crystal; space group; case; functional; energy of formation [eV]
Al12Hf35O25; Pmmm; neutral Al vacancy, Al-rich; ML-DFT-r2SCAN; 1.4